Estimates only: a machine-learned model predicted what each named method would give, and no value below is a calculation or measurement. Some random noise has been added.

With estimated HSE06, the incremental binding energy (separate cluster and interstitial minus the combined complex, all neutral) for an extra Ru atom between lattice sites attached to a complex of one vacancy and one Be on adjoining lattice sites in germanium is 3.9 eV.
The estimated HSE06 prediction for the total vacancy-dopant binding energy of a cluster of three P and one Ga substituted next to a vacancy in Si (remark: all defects neutral) is 6.7 eV.
The defect binding energy (pair and separate parts all uncharged, positive means bound) for the La_Si substitutional defect and substitutional As on the Si site side by side in Si (Fd-3m), according to estimated HSE06, is 1.77 eV.
Estimated HSE06 neutral-pair binding energy for an interstitial Cu atom and the Ta_Si substitutional defect on neighbouring sites in SiGe, ordered as zinc blende (the real alloy is random): 1.2 eV.
For Ru on the Si sublattice and the Zn_Si substitutional defect in adjacent positions in the Si lattice (remark: all defects neutral), we find the estimated HSE06 defect-defect binding energy to be 1.0 eV.
For a dopant-vacancy complex of composition Be2V in silicon with H at an interstitial site attached, we find the estimated HSE06 interstitial trapping energy (energy before capture minus energy after, neutral charge states throughout) to be 2.29 eV.
